Machine-learning estimates, not calculations

ML-predicted r2SCAN+rVV10 run on hexagonal Ti5Si3(0001) deposited on cubic Cs2TeCl6(111) (remark: this method failed a lab check: work of separation) finished: work per unit area to separate the interface into two free surfaces = 1.64 J/m2
ML-predicted r2SCAN+rVV10 run on tetragonal In(110) deposited on rhombohedral TlBiTe2(10-14) (remark: this method failed a lab check: work of separation) finished: work per unit area to separate the interface into two free surfaces = 0.63 J/m2